Machine-learning estimates, not calculations

Compound, Symmetry, Case, Functional, Result
alpha-Al2O3, R-3c, nearest-neighbor pair of interstitial O and C at an O site, estimated HSE06, neutral-state association energy 3.3 eV
cubic BN, -, Mg on B's site next to interstitial Cr, ML-predicted HSE06, binding energy with the Fermi level at the valence band's top 1.79 eV
zinc-blende GaP, -, Ga on the P sublattice with one Sn atom in place of a host Ga atom as its nearest neighbour, surrogate HSE06, pair binding energy (Ga_P(0) + Sn_Ga(+1) → Ga_P–Sn_Ga(+1)) 0.43 eV
α-SnO, -, Zn_Sn-Mn_i pair, ML-HSE06, stabilization energy of the pair in Zn_Sn(-1) + Mn_i(+2) → Zn_Sn–Mn_i(+1) 1.99 eV
cuprite Cu2O, -, Sn_Cu-Co_i pair, estimated HSE06, "energy lowering upon pairing, Sn_Cu(+1) + Co_i(0) → Sn_Cu–Co_i(+1) 0.35 eV"
indium(III) phosphide (InP), -, complex of Mg replacing In and an interstitial vanadium atom, ML-predicted HSE06, binding energy of the complex (energy released on pairing) for (Mg_In-vanadiumᵢ)⁰ formed from Mg_In⁻ + vanadiumᵢ⁺ 0.6 eV
diamond cubic Si, Fd-3m, one Si atom in an interstitial position adjacent to one C atom in an interstitial position, ML-estimated HSE06, binding energy (positive if they attract) (between neutral defects) 3.27 eV
MgO, Fm-3m, barium on the magnesium site paired with substitutional gallium on the magnesium sublattice, ML-estimated HSE06, fixed-charge binding energy (q = -1) 0.29 eV
cubic Y2O3, Ia-3, I_O-Y_O pair, surrogate HSE06, binding energy with the Fermi level at the conduction band's bottom 0.87 eV
Si2N2O, Cmc21, Na_Si substitutional defect immediately neighbouring the C_N substitutional defect, estimated HSE06, binding energy (positive if they attract) (Fermi level at the valence band's top) 2.63 eV
"Hf0.5Zr0.5O2 in hafnia's polar orthorhombic form, with Hf and Zr in alternate (001) planes", -, complex of Ga replacing a Zr atom and Sc at a Zr site, ML-predicted HSE06, neutral binding energy 0.8 eV
quartz-type GeO2, -, single Co interstitial and Ge at an interstitial site on neighbouring sites, ML-HSE06, binding energy (positive if they attract) (Co_i(+1) + Ge_i(0) → Co_i–Ge_i(+1)) 1.14 eV